Machine-learning estimates, not calculations

{"formula": "GaP", "sg": "F-43m", "case": "interstitial Se diffusion, zinc-blende, charge +4", "xc": "ML-predicted r2SCAN", "kinetic barrier to long-range diffusion [eV]": 1.97}